ML-r2SCAN gives ordered Sr2Zn2.25Hg0.75Cu4P in I4/m, no. 87 a free-carrier plasma frequency of 3.03 eV. ML-r2SCAN gives the Sr-Pd-Mg compound SrPd3Mg2 in P6/mmm, no. 191 a free-carrier plasma frequency of 5.23 eV.